Surrogate-model predictions

fluorite calcium fluoride, Mg replacing Ca next to Hf replacing Ca
functional: ML-estimated HSE06
pair binding energy (neutral defects, positive means attraction): 0.31 eV

gallium nitride (GaN), P replacing Ga next to Mo replacing Ga
functional: surrogate HSE06
remark: shallow levels aren't counted
transition level ε(+5/+4) measured from the VBM: 0.07 eV

wurtzite beryllium oxide, Be-site vacancy next to Fe replacing Be
functional: ML-HSE06
remark: shallow levels aren't counted
transition level ε(−3/−4) measured from the VBM: 8.81 eV

zircon-type ZrSiO4, migration of the Hf interstitial, +4 charge state
functional: ML-r2SCAN
migration barrier: 1.14 eV

A-type lanthanum oxide, Si replacing La next to N replacing O
functional: estimated HSE06
remark: shallow levels aren't counted
transition level ε(+4/+3) measured down from the CBM: 3.53 eV

wurtzite AlN in P63mc, S on N's site next to Si on N's site
functional: ML-HSE06
remark: shallow levels aren't counted
transition level ε(+3/+2) measured down from the CBM: 4.93 eV

anatase titanium dioxide, C in an interstitial position next to Cl replacing O
functional: estimated HSE06
pair binding energy (Cl_O⁺¹ + C_i⁺⁴ ⇌ (Cl_O–C_i)⁺⁵, positive means attraction): -0.39 eV

4H-silicon carbide in P6_3mc, No. 186, Fe in an interstitial position next to Mg replacing Si
functional: ML-HSE06
remark: shallow levels aren't counted
transition level ε(+2/+1) measured from the VBM: 0.03 eV

rhombohedral yttrium oxyfluoride, migration of the S interstitial, -2 charge state
functional: estimated HSE06
migration barrier: 1.55 eV

baddeleyite-type hafnium oxide, W replacing Hf next to As replacing O
functional: ML-estimated HSE06
remark: shallow levels aren't counted
transition level ε(+3/+1) measured from the VBM: 1.69 eV

GaP in F-43m, F migration by the vacancy mechanism, zinc-blende, on P's site, paired with a vacancy of P, charge +1
functional: ML-HSE06
migration barrier: 2.69 eV

beta-gallium oxide in C2/m, No. 12, F in an interstitial position next to Mo replacing Ga
functional: ML-estimated HSE06
pair binding energy (Mo_Ga⁺² + F_i⁻¹ ⇌ (Mo_Ga–F_i)⁺¹, positive means attraction): 1.13 eV

In2O3 in Ia-3, H migration by the interstitial mechanism, bixbyite, charge +1
functional: surrogate r2SCAN
migration barrier: 0.93 eV

zinc-blende SiGe in F-43m, Sn on Ge's site next to a vacancy of Si, an ordered alloy
functional: ML-predicted HSE06
remark: shallow levels aren't counted
transition level ε(0/−1) measured from the VBM: 0.44 eV

zinc selenide (ZnSe), migration of the Ta interstitial, +3 charge state
functional: ML-predicted r2SCAN
migration barrier: 1.32 eV

h-boron nitride in P6_3/mmc, No. 194, N self-interstitial next to Mn in an interstitial position
functional: ML-HSE06
remark: shallow levels aren't counted
transition level ε(−1/−2) measured down from the CBM: 0.39 eV